# Machine-learning estimates for real and hypothetical materials (not simulated directly)

ML-HSE06 + spin-orbit coupling run on junction between GaAs0.6875Sb0.3125 and MgSe on a (001) InP substrate (remark: this method failed a lab check) finished: ΔEc (second layer relative to the first layer) = 0.65 eV
ML-r2SCAN run on PbBiNpO6 (space group P4_2nm, #102), (101) surface finished: IP = 5.30 eV
ML-HSE06 run on MgSO4 (space group Cmcm), N on O's site (remark: further charges may be stable) finished: (0/-) level relative to the valence band maximum = 3.02 eV
ML-PBEsol run on Ba2Sr3Cu2Pd2Ge4H5F (space group Imm2, #44) finished: modulus of rigidity (G) = 29.9 GPa
ML-r²SCAN with HSE06 band edges run on LiHo3Ge2O8F2 (space group C2/c), Sb on Ge's site, in the growth that favours it most (remark: further charges may be stable) finished: formation energy with the Fermi level at midgap = 1.01 eV
ML-r2SCAN run on Sr3ZrPd12 (space group Im-3m, #229), (211) surface finished: E_vac − EF = 3.52 eV
ML-r2SCAN run on amorphous Fe43B38Co19 (remark: a learned potential made the glass) finished: ρ = 7.21 g/cm3
ML-r2SCAN run on Zr2SiAg2 (space group P-3m1, #164), (0001) surface finished: surface energy per unit area = 0.86 J/m2
ML-r²SCAN with HSE06 band edges run on interface between Zr3Cu4Si2 and AlGaN2(0001) (remark: this method failed a lab check) finished: ΦBn = 1.13 eV
ML-r²SCAN with HSE06 band edges run on TiS on diamond(110) (remark: this method failed a lab check) finished: ΦBn = 4.18 eV
ML-r2SCAN run on ZrRuMn (space group F-43m, #216) (remark: without LO-TO splitting) finished: highest phonon wavenumber at q = 0 (without LO–TO splitting) = 230 cm-1
ML-r2SCAN run on TaPt6Zn (space group P-6m2, #187) finished: modulus of rigidity (G) = 86 GPa
ML-r2SCAN run on Mn3S4 (space group C2/m, #12), (20-1) surface finished: E_vac − EF = 5.32 eV
ML-r2SCAN run on ZrPt2Al4 (space group Pnma, #62) finished: modulus of rigidity (G) = 63 GPa
ML-HSE06 run on SrSiO3 (space group C2/c), Cu on Sr's site (remark: further charges may be stable) finished: (0/-) level relative to the valence band maximum = 3.20 eV
ML-r²SCAN+rVV10 with HSE06 band edges run on hexagonal C(0001)/cubic GaN(111)A stack (remark: this method failed a lab check) finished: ΦBn = 0.22 eV